# A fitted model's guesses (not simulated directly)

ML-r2SCAN+rVV10 run on amorphous LaAlPOx (La:Al:P = 67:17:16) (remark: a learned potential made the glass) finished: modulus of elasticity = 78 GPa
ML-r2SCAN+rVV10 run on amorphous Ga15Se78Te7 (remark: a learned potential made the glass) finished: modulus of elasticity = 17.4 GPa
ML-r2SCAN+rVV10 run on amorphous Ge33Y24Te43 (remark: a learned potential made the glass) finished: modulus of elasticity = 38.4 GPa
ML-r2SCAN+rVV10 run on amorphous AlSiSrOx (Al:Si:Sr = 79:11:10) (remark: a learned potential made the glass) finished: modulus of elasticity = 123 GPa
ML-r2SCAN+rVV10 run on amorphous ZnAlNaOx (Zn:Al:Na = 74:14:12) (remark: a learned potential made the glass) finished: modulus of elasticity = 83 GPa
ML-r2SCAN run on amorphous Ni47Al46P7 (remark: a learned potential made the glass; the modulus is about 15% above a fully relaxed glass's) finished: modulus of elasticity = 136 GPa
ML-r2SCAN+rVV10 run on amorphous SnAlInGaOx (Sn:Al:In:Ga = 66:15:10:9) (remark: a learned potential made the glass) finished: modulus of elasticity = 133 GPa
ML-r2SCAN+rVV10 run on amorphous SiTaNbOx (Si:Ta:Nb = 42:39:19) (remark: a learned potential made the glass) finished: modulus of elasticity = 71 GPa
ML-r2SCAN+rVV10 run on amorphous Mg56Sn34Sr10 oxide (remark: a learned potential made the glass) finished: modulus of elasticity = 118 GPa
ML-r2SCAN+rVV10 run on amorphous Al71B19Ca10 oxide (remark: a learned potential made the glass) finished: modulus of elasticity = 118 GPa
ML-r2SCAN run on amorphous Co–Fe–Hf (66 at.% Co, 17 at.% Fe and 17 at.% Hf) (remark: a learned potential made the glass; the modulus is about 15% above a fully relaxed glass's) finished: modulus of elasticity = 148 GPa
ML-r2SCAN+rVV10 run on amorphous YSiBOx (Y:Si:B = 52:41:7) (remark: a learned potential made the glass) finished: modulus of elasticity = 94 GPa
ML-r2SCAN+rVV10 run on amorphous HfScAlOx (Hf:Sc:Al = 39:34:27) (remark: a learned potential made the glass) finished: modulus of elasticity = 146 GPa
ML-r2SCAN run on amorphous P68Co16Ni16 (remark: a learned potential made the glass; the modulus is about 15% above a fully relaxed glass's) finished: modulus of elasticity = 105 GPa
ML-r2SCAN+rVV10 run on amorphous Si51Cr45Y4 oxynitride with 31% N (remark: a learned potential made the glass) finished: modulus of elasticity = 115 GPa
ML-r2SCAN+rVV10 run on amorphous Ge–Sb–Se (9 at.% Ge, 21 at.% Sb and 70 at.% Se) (remark: a learned potential made the glass) finished: modulus of elasticity = 17.1 GPa
ML-r2SCAN+rVV10 run on amorphous Ti-Al-Sc-O-N (cation ratio Ti:Al:Sc = 51:33:16, N/(N+O) = 0.23) (remark: a learned potential made the glass) finished: modulus of elasticity = 152 GPa
ML-r2SCAN+rVV10 run on amorphous AlHfSiOx (Al:Hf:Si = 80:11:9) (remark: a learned potential made the glass) finished: modulus of elasticity = 151 GPa
ML-r2SCAN+rVV10 run on amorphous Ga–Ge–Se (23 at.% Ga, 16 at.% Ge and 61 at.% Se) (remark: a learned potential made the glass) finished: modulus of elasticity = 26.0 GPa
ML-r2SCAN+rVV10 run on amorphous ZnAlWOx (Zn:Al:W = 83:9:8) (remark: a learned potential made the glass) finished: modulus of elasticity = 88 GPa
ML-r2SCAN+rVV10 run on amorphous BaPLaOx (Ba:P:La = 75:16:9) (remark: a learned potential made the glass) finished: modulus of elasticity = 41.1 GPa
ML-r2SCAN+rVV10 run on amorphous SiAlTiZrOx (Si:Al:Ti:Zr = 71:10:10:9) (remark: a learned potential made the glass) finished: modulus of elasticity = 68 GPa
ML-r2SCAN run on amorphous Ni–Si (43 at.% Ni and 57 at.% Si) (remark: a learned potential made the glass; the modulus is about 15% above a fully relaxed glass's) finished: modulus of elasticity = 139 GPa
ML-r2SCAN+rVV10 run on amorphous Si-Mg-O-N (cation ratio Si:Mg = 58:42, N/(N+O) = 0.5) (remark: a learned potential made the glass) finished: modulus of elasticity = 154 GPa
ML-r2SCAN+rVV10 run on amorphous Se–S (92 at.% Se and 8 at.% S) (remark: a learned potential made the glass) finished: modulus of elasticity = 11.2 GPa
ML-r2SCAN+rVV10 run on amorphous TiZrAlSiOx (Ti:Zr:Al:Si = 50:31:10:9) (remark: a learned potential made the glass) finished: modulus of elasticity = 124 GPa
ML-r2SCAN+rVV10 run on amorphous SnInYWOx (Sn:In:Y:W = 61:16:15:8) (remark: a learned potential made the glass) finished: modulus of elasticity = 115 GPa
ML-r2SCAN+rVV10 run on amorphous Hf-Si-O-N (cation ratio Hf:Si = 72:28, N/(N+O) = 0.15) (remark: a learned potential made the glass) finished: modulus of elasticity = 134 GPa
ML-r2SCAN run on amorphous Mo–Fe (54 at.% Mo and 46 at.% Fe) (remark: a learned potential made the glass; the modulus is about 15% above a fully relaxed glass's) finished: modulus of elasticity = 154 GPa
ML-r2SCAN+rVV10 run on amorphous SrTiZrOx (Sr:Ti:Zr = 50:40:10) (remark: a learned potential made the glass) finished: modulus of elasticity = 74 GPa
ML-r2SCAN+rVV10 run on amorphous TiAlHfOx (Ti:Al:Hf = 46:27:27) (remark: a learned potential made the glass) finished: modulus of elasticity = 140 GPa
ML-r2SCAN+rVV10 run on amorphous SiScBOx (Si:Sc:B = 80:12:8) (remark: a learned potential made the glass) finished: modulus of elasticity = 62 GPa